The numbers that follow are not calculations or measurements: all are machine-learned estimates of what the specified method would give. Some random noise has been added.

If you need the pairing energy (neutral pair from neutral constituents, > 0 is attractive) for interstitial Cl next to interstitial Pd in wurtzite BeO (P63mc), estimated HSE06 hybrid DFT gives about 5.3 eV.
The estimated HSE06 hybrid DFT prediction for the binding energy E_b (neutral pair from neutral constituents, energy cost of separating the pair) of the complex formed by zinc substituting for boron and titanium in an interstitial position in cubic boron arsenide (F$\bar{4}$3m, cubic) is 2.4 eV.
For the complex binding energy (energy cost of separating the pair) for neutral pair from neutral constituents for a pair made of N-site P and interstitial F in zinc blende BN, the estimated HSE06 hybrid DFT value is 1.6 eV.
The estimated HSE06 hybrid DFT data give the complex binding energy (positive means attraction) for neutral defects for the Ni_i-Ca_Ce complex in ceria (CeO2) as 4.13 eV.
As for Ba on B's site next to Cr on B's site in BN (F-43m), the association energy (neutral pair from neutral constituents, positive means attraction) with estimated HSE06 hybrid DFT comes out at about 0.90 eV.
For Si incorporated on the Ce sublattice paired with vanadium in an interstitial position in ceria (CeO2) (Fm-3m), we find the estimated HSE06 hybrid DFT pair binding energy (neutral pair from neutral constituents, > 0 is attractive) to be 2.9 eV.
The binding energy (positive if they attract) (between neutral defects) for Mnᵢ–Pd_Al in rhombohedral lanthanum aluminate, according to estimated HSE06 hybrid DFT, is 3.1 eV.
Note on a N vacancy defect adjacent to interstitial Fe in sinoite (Si₂N₂O): complex binding energy (energy released on pairing) for neutral pair from neutral constituents with estimated HSE06 hybrid DFT is 5.15 eV.
We consider interstitial Co next to an Au dopant on an Al site in corundum (Al2O3), for which the estimated HSE06 hybrid DFT pairing energy (positive if bound) for neutral defects is about 6.3 eV.
Here the E_b (neutral pair from neutral constituents, positive if bound) for a Pt atom occupying a N lattice site paired with the Ti interstitial in Si2N2O (Cmc2_1) is given by estimated HSE06 hybrid DFT as 2.5 eV.
